Provenance: each value below was estimated by a machine-learned model emulating the named method, and none was calculated or measured. Some random noise has been added.

Going by estimated r2SCAN, the work of separation (relaxed separated slabs minus the joined interface, per unit area, with the impurity on its preferred side) for W(110) on Fe2P-type Pd2Si(11-21) with C at 0.62 monolayer coverage between them (remark: not checked against measurements) should be about 1.29 J/m2.
Turning to Cu(111) on Al-ended 211 MAX-type Nb2AlC(0001) with N at an areal density of 6.7 nm^-2 between them (remark: this method has passed no lab check, and failed one on pairs that react), the estimated r2SCAN+rVV10 interfacial work of separation amounts to 1.4 J/m².
The estimated r2SCAN result for the relaxed work of separation (cost per unit area of detaching the film, with the impurity on the more favourable face) of Bi(0001) in contact with RuB2(110) (ruthenium diboride structure) across an interface containing Cl impurities at 1.3e15 cm⁻² (remark: not checked against measurements) is 0.75 J/m².
For reference, the estimated r2SCAN relaxed separation work (lower of the values for leaving the impurity on the film or on the substrate) for Pd(111) on CrB-type VB(111) with 10.5 atoms/nm² of O trapped beneath the film (remark: not checked against measurements) is 0.5 J/m2.
Here the relaxed work of separation (impurity left on the energetically preferred surface) for an interface holding 6.3 atoms of Cl per square nanometre between Sn(100) and Pd2Si(10-11) (Fe2P structure) (remark: not checked against measurements) is given by estimated r2SCAN as about 0.4 J/m2.
For the work of adhesion (energy per area to part the interface into relaxed surfaces, leaving the impurity where the energy is lower) of Be(0001) on B-ended aluminium diboride-type TaB2(0001) with 5.2 atoms of Ti per square nanometre where the two meet (remark: this method has passed no lab check, and failed one on pairs that react), estimated r2SCAN+rVV10 yields 2.7 J/m².
The estimated r2SCAN value of the relaxed work of adhesion for Sn(100) deposited over an amount of Cl equivalent to 1/4 ML on SnO(001) (litharge structure) (remark: not checked against measurements) is 0.05 J/m².
Entry for a layer of Cd(0001) on a substrate of B-ended aluminium diboride-type NbB2(0001) with 0.71 ML of B sandwiched between them (remark: not checked against measurements): estimated r2SCAN separation energy per unit area (after relaxation, impurity kept on the side that minimizes the energy) = 0.8 J/m².
Within estimated r2SCAN, the relaxed separation work (lower of the values for leaving the impurity on the film or on the substrate) for the Al3Sc(111)/VSi-ended V3Si(001) (A15 structure) boundary decorated with a sheet density of 1.1e15 F atoms per cm² (remark: not checked against measurements) comes to 0.7 J/m².
With the estimated r2SCAN+rVV10 functional, the relaxed adhesion energy (work per area to split the interface, minimized over which surface keeps the impurity) for the NiAl(110)/ReB2(10-10) (rhenium diboride structure) interface after the addition of O at an areal density of 5.8 nm^-2 (remark: this method has passed no lab check, and failed one on pairs that react) works out to 2.33 J/m².
For C40-type TaSi2(11-21) covered first with 9.6e14 H atoms per square centimetre and then with CuZn(110) (remark: not checked against measurements), the estimated r2SCAN relaxed separation work is 1.4 J/m2.
Q: What is the estimated r2SCAN interfacial work of separation (both surfaces relaxed, impurity retained by the one that binds it more strongly) for the Pt(111)/InTaO4(-111) (wolframite structure) boundary decorated with a sheet density of 3.5e14 B atoms per cm² (remark: not checked against measurements)? A: about 1.2 J/m2.
The estimated r2SCAN result for the work of separation of the Na(110)/TaB(111) (CrB structure) boundary decorated with 8.2e14 H atoms per square centimetre (remark: not checked against measurements) is 1.2 J/m².
Method: estimated r2SCAN; property: separation energy per unit area (after relaxation, impurity kept on the side that minimizes the energy); structure: TaB(111) (CrB structure) covered first with an amount of Mn equivalent to 0.81 ML and then with RuAl(110) (remark: not checked against measurements); value: about 4.2 J/m².
This section concerns a film of TiN(001) on WC-ended ζ-Fe2N-type W2C(110) with an amount of P equivalent to 1/4 ML at the interface (remark: this method has passed no lab check, and failed one on pairs that react), whose relaxed separation work in estimated r2SCAN+rVV10 is 1.4 J/m².
Entry for the Cu(111)/Ta2C(01-12) (anti-CdI2 structure) stack with Zr at 10.3 atoms per nm² between the layers (remark: this method has passed no lab check, and failed one on pairs that react): estimated r2SCAN+rVV10 work of separation = 3.7 J/m².
